Calculated results with some random noise added

Compound, Space group, System, Functional, Remark, Result
ferroelectric orthorhombic HfO2, -, Mg-vacancy pair (Mg_Hf–Vac_O), approximate HSE06, the host may rearrange around Mg_Hf–v_O(+2), transition level (2+/0) above Ev 0.63 eV
HfZrO4, Pc, "Mg on Hf's site next to Ti on Hf's site, an ordered alloy", approximate HSE06, -, transition level (3−/4−) above Ev 5.76 eV